Neural-network predictions for materials that may not exist (not simulated directly).

crystal  theory  interface energy [J/m²]
Ga2AsSb(001) with an ErGa2 overlayer  ML-r²SCAN  0.36
W2B on AlSb(001)  ML-r²SCAN  1.87
OsB2 on H-terminated diamond(111)  ML-r²SCAN  1.43
ZnO(0001) with a Mo2C overlayer  ML-r²SCAN  0.29
ZnO(10-10) with a Tm overlayer  ML-r²SCAN  -7.10
ZnO(10-10) with a HfOs overlayer  ML-r²SCAN  -1.11
TiCo2 on CdZnTe2(110)  ML-r²SCAN  1.15
Si(001) with an YCo3 overlayer  ML-r²SCAN  0.09
CdSe(0001) with an YZn overlayer  ML-r²SCAN  -1.75
InAs(001) with a NbN overlayer  ML-r²SCAN  0.54
InAs(110) with a V3B2 overlayer  ML-r²SCAN  1.54
O-terminated diamond(001) with a NbTe2 overlayer  ML-r²SCAN  -1.23
SiGe(001) with a LaSn3 overlayer  ML-r²SCAN  0.40
AlP(001) with a Ta3B4 overlayer  ML-r²SCAN  1.71
AlGaAs2(110) with a NbIr overlayer  ML-r²SCAN  0.95
ZnO(0001) with a Re overlayer  ML-r²SCAN  1.24